ML estimates for possibly hypothetical materials (not first-principles results):

ML-r2SCAN run on IrNiAs (Pnma) finished: formation energy from the elements = -0.12 eV per atom